Formula	Symmetry	Functional	Δn(589 nm)
Ag2W2Se7	P212121	ML-r2SCAN shifted to the HSE06 gap	0.44
C14H16	P-1	ML-r2SCAN+rVV10 shifted to the HSE06 gap	0.27
RbZnYTe3	P63mc	ML-r2SCAN+rVV10 shifted to the HSE06 gap	0.29
POCl3	P-1	ML-r2SCAN+rVV10 shifted to the HSE06 gap	0.061
ScOI	C2/m	ML-r2SCAN+rVV10 shifted to the HSE06 gap	0.136
Ag4Sb3AsP2S6O32	P212121	ML-r2SCAN shifted to the HSE06 gap	0.0240
Li6NpO6	R-3m	ML-r2SCAN shifted to the HSE06 gap	0.055
K2Ca2USe6	C2/m	ML-r2SCAN+rVV10 shifted to the HSE06 gap	0.30
SrScAgSe3	Cmcm	ML-r2SCAN+rVV10 shifted to the HSE06 gap	0.176
NiSb2S6	C2	ML-r2SCAN+rVV10 shifted to the HSE06 gap	0.94
Cu6Zn3As4S12	R3	ML-r2SCAN shifted to the HSE06 gap	0.151
SmTiO3Br	C2/m	ML-r2SCAN shifted to the HSE06 gap	0.077
NaRhV2O7	P21	ML-r2SCAN shifted to the HSE06 gap	0.225
Sr2AlNbN4	Pmn21	ML-r2SCAN shifted to the HSE06 gap	0.091
Tl5PaSe5	C2/m	ML-r2SCAN+rVV10 shifted to the HSE06 gap	0.31
CdNi4Se5O18	Cm	ML-r2SCAN+U shifted to the HSE06 gap	0.062